Learned estimates of DFT results for known or invented materials (not calculations).

With ML-r2SCAN meta-GGA, we obtain for Zr4Ta2Nb2V7Co9 in P4/nmm a predicted energy gap of 0.00 eV.
With ML-r2SCAN meta-GGA, we obtain for KScP₂O₇ in No. 14 a static dielectric constant ε_0 of 7.6.
Calculations on HfZn₂ on top of CdS(0001) with ML-r2SCAN meta-GGA yield an interface energy E_int of -0.47 J/m2.
Calculations on Tl(0001) on Li2O(110) (antifluorite structure) with ML-r²SCAN+rVV10 with HSE06 band edges yield an n-type barrier height of 3.53 eV.
With ML-r²SCAN+rVV10 with HSE06 band edges, we obtain for orthorhombic InPO₄(011) on CsDyS₂(0001) [R3̄m], fit 3 (remark: 4f levels left out) a valence band lineup (InPO₄ measured from CsDyS₂) of -3.70 eV.
With ML-r2SCAN meta-GGA, we obtain for amorphous 45.8GeO₂–42.5BaO–11.7La₂O₃ (mol%) (remark: a learned potential made the glass) a static dielectric constant of 14.0.
Calculations on amorphous Co73B15Nb12 with ML-r2SCAN meta-GGA (remark: a learned potential made the glass) yield a mass density of 8.54 g/cc.
Calculations on La₃Sc₉Ag₂Pt₄ in No. 123 with ML-r2SCAN meta-GGA yield a compression modulus of 72 GPa.
Calculations on a (0 0 1)-oriented surface of MoSr in No. 51 with an ML model of the study of adsorption in HSE06 (starting from r²SCAN's structures) yield a HSE06 adsorption energy of CO of -1.07 eV.
With ML-r2SCAN meta-GGA, we obtain for the oxygen–lutetium anti-site defect pair in Lu₂BeO₄ in No. 12 (charge: 0) a close anti-site pair energy of 9.28 eV.
Calculations on BeAl₄As₄Se in No. 160 with ML-r2SCAN meta-GGA yield a G of 45.2 GPa.
Calculations on a Zr-for-Y substitution (Zr_Y) in YAlF₆ in No. 148 with ML-HSE06 hybrid DFT (remark: further charges may be stable) yield a (1+/0) level relative to the valence band maximum of 7.59 eV.
With ML-r²SCAN+rVV10, we obtain for WO₃(010) with a Zr(0001) overlayer (remark: this method failed a lab check) a W_sep of 3.77 J/m2.
With ML-r²SCAN with HSE06 band edges, we obtain for Pt₇Cu on top of AlGaN₂(101̄0) (remark: this method failed a lab check) an n-type barrier height of 2.29 eV.
Calculations on amorphous 61SrO-39BaO (mol%) with ML-r2SCAN meta-GGA (remark: a learned potential made the glass) yield a static dielectric constant of 15.5.
Calculations on Nb3Pt on InAlP2(001) with ML-r²SCAN with HSE06 band edges (remark: this method failed a lab check) yield an n-type barrier height of 1.00 eV.
With ML-r²SCAN+rVV10, we obtain for KSrCdBr₅ in No. 15 a valence-band hole effective mass of 3.8 m_0.
Calculations on dilute-limit Pt incorporation in Ru in No. 194 with ML-r2SCAN meta-GGA yield a solution enthalpy referenced to the pure solute element of 0.10 eV.
Calculations on hexagonal BN(0001) on cubic Li₂S(110), fit 2 with ML-r²SCAN+rVV10 with HSE06 band edges yield a valence band lineup (BN measured from Li₂S) of -0.81 eV.
Calculations on a (1 0 0)-oriented surface of Ca₄SiAg₃Sn₈ in No. 63 with ML-r2SCAN meta-GGA yield a WF of 3.88 eV.
With ML-r2SCAN meta-GGA, we obtain for a (112̄0)-oriented surface of Cr₂RuC in No. 160 a WF of 4.26 eV.
Calculations on Ti₂NbO₆ in No. 12 with ML-r²SCAN+U (remark: without LO-TO splitting) yield a highest-frequency Γ mode without LO–TO splitting of 772 1/cm.
Calculations on Ta₂Si(112) with a Fe(110) overlayer with ML-r²SCAN+rVV10 (remark: this method failed a lab check) yield a W_sep of 4.33 J/m2.
Calculations on CoIrSn₂ in No. 35 with ML-r2SCAN meta-GGA yield a G of 63 GPa.
With ML-r²SCAN+rVV10, we obtain for H₁₆C₂₃N₂O₆F₂ in No. 62 a valence-band hole effective mass of 8.8 m_0.
Calculations on CuZn(110) on Sr-ended SrMoO3(001) (cubic perovskite structure) with ML-r²SCAN+rVV10 (remark: this method failed a lab check) yield a W_sep of 1.20 J/m2.
Calculations on amorphous 55Al₂O₃–29Y₂O₃–16Ta₂O₅ (mol%) with ML-r2SCAN meta-GGA (remark: a learned potential made the glass) yield a formation energy of -3.30 eV/atom.
Calculations on Pt3Sn(111) on LiCl(001) (rock salt structure) with ML-r²SCAN+rVV10 with HSE06 band edges yield an n-type barrier height of 4.60 eV.
With ML-r²SCAN+rVV10, we obtain for Tl₂Hg₂ZnS₄ in No. 60 an E_form of -0.44 eV/atom.
Calculations on PbO(001) with a Mo(110) overlayer with ML-r²SCAN+rVV10 (remark: this method failed a lab check) yield a W_sep of 1.04 J/m2.
With ML-r²SCAN with HSE06's shift, we obtain for amorphous Ge₇₄Te₂₆ (remark: a learned potential made the glass; this method failed a lab check) a predicted Tauc gap of 0.33 eV.
With ML-r2SCAN meta-GGA, we obtain for LaSc₃Rh₄ in No. 166 a compression modulus of 123 GPa.